According to ML-r2SCAN, Co<sub>2</sub>CrTi<sub>3</sub> (space group P4/mmm) has a formation energy of -0.22 eV atom⁻¹.
According to ML-r2SCAN, AgP<sub>2</sub>S<sub>4</sub>O<sub>16</sub> (space group P-1) has a predicted electronic band gap of 0.79 eV.
According to ML-HSE06 with spin–orbit coupling, GaAs0.9375P0.0625/Ge on GaAs(001) (remark: this method failed a lab check) has an E<sub>c</sub>(Ge) - E<sub>c</sub>(GaAs<sub>0.9375</sub>P<sub>0.0625</sub>) of -0.03 eV.
According to ML-r2SCAN, a (100) slab of Hf<sub>3</sub>AlN<sub>5</sub> (space group C2/m) (from the bulk band edges) has an ionization potential of 4.55 eV.
According to an ML model of a dielectric-dependent hybrid with spin–orbit coupling, PbZrO3/LaLuO3 on Sr0.5Ca0.5ZrO3(001) (remark: this method failed a lab check) has an E<sub>c</sub>(LaLuO<sub>3</sub>) - E<sub>c</sub>(PbZrO<sub>3</sub>) of 3.02 eV.
At the ML-r2SCAN+rVV10 level, a (103) slab of Pd<sub>2</sub>Nb<sub>5</sub> (space group I4/mmm) shows an E<sub>surf</sub> of 2.55 J m⁻².
At the ML-r2SCAN level, W<sub>4</sub>Mg<sub>2</sub>S<sub>7</sub>O<sub>7</sub> (space group Ibam) shows an electron effective mass m* of 1.21 m_e.
At the ML-r2SCAN level, GaCo<sub>4</sub>Ta<sub>3</sub> (space group P4/mmm) shows a formation energy of -0.26 eV atom⁻¹.
According to ML-r2SCAN with HSE06 band edges, cadmium sulfide (000-1) contacted by HfNi<sub>2</sub>Ga (remark: this method failed a lab check) has an E<sub>c</sub> − E<sub>F</sub> at the interface of 0.39 eV.
According to ML-PBEsol with spin–orbit coupling, SnRhTh (space group P-62m) has a resistivity ρ at 300 K of 49 μΩ cm.
At the ML-r2SCAN level, Au<sub>7</sub>ReZn<sub>2</sub>Nb<sub>3</sub>Hf<sub>2</sub> (space group C2) shows a shear modulus of 51 GPa.
At the ML model of a learned potential level, amorphous Ga21Ge5Si5Te69 shows a mass density (ρ) of 5.14 g cm⁻³.